Machine-learning estimates, not calculations

| formula | symmetry | system | theory | remark | result |
|---|---|---|---|---|---|
| wurtzite AlN | - | complex of substitutional Ca on the Al sublattice and a N interstitial | ML-predicted HSE06 | - | binding energy (positive if they attract) (Ca_Al(-1) + N_i(0) → Ca_Al–N_i(-1)) 0.52 eV |
| diamond-cubic germanium | - | substitutional Sn dopant neighboring vanadium in an interstitial position | ML-HSE06 | - | association energy (Sn_Ge^0 + vanadium_i^0 ⇌ (Sn_Ge–vanadium_i)^0, > 0 is attractive) 0.08 eV |
| alpha-quartz GeO2 | - | single Mo atom replacing Ge adjacent to the Fe-on-Ge substitution | ML-predicted HSE06 | shallow levels aren't counted | (+2/+1) level measured from the valence band maximum 1.76 eV |
| polar orthorhombic HfO2 | - | interstitial Ru atom [+4] | ML-predicted HSE06 | - | energy barrier for diffusion (excluding formation) 3.32 eV |
| cuprite Cu2O | - | Sb atom occupying a Cu site next to an extra, interstitial Co atom | ML-HSE06 | - | binding energy (positive if they attract) (Sb_Cu(+1) + Co_i(+1) → Sb_Cu–Co_i(+2)) -0.36 eV |
| wurtzite GaN | P63mc | complex of Ge substituting for Ga and La replacing a Ga atom | ML-estimated HSE06 | - | equilibrium binding energy at mid-gap 0.11 eV |
| rock-salt MgO | - | nearest-neighbor pair of a Ti atom occupying a Mg site and a Ni_Mg substitution | surrogate HSE06 | shallow levels aren't counted | transition level below conduction band (-1/-2) 0.36 eV |
| zinc-blende GaSb | - | As on Ga's site next to Sn on Ga's site | estimated HSE06 | - | association energy for As_Ga(0) + Sn_Ga(+1) → As_Ga–Sn_Ga(+1) 0.12 eV |